Estimates from a network trained on simulations for possibly hypothetical materials:

Q: What does ML-r2SCAN with HSE06 band edges give for chromium incorporated on the indium sublattice in monoclinic InSb3O6 (P21/c) (in the growth that favours it most) (remark: further charges may be stable)?
A: The energy of defect formation with the Fermi level at the gap centre is 0.64 eV.

Q: What does ML-DFT-HSE06 give for tetragonal CdSnTe2 (I-42d)?
A: The estimated energy band gap is 1.04 eV.

Task: estimate the ML-DFT-r2SCAN result for Cs2K2TeO5 (P42/mnm) (remark: without LO-TO splitting).
Answer: top zone-centre optical mode 707 cm⁻¹

Task: estimate the ML-DFT-HSE06 result for YTeS (P21/c).
Answer: estimated energy band gap 0.11 eV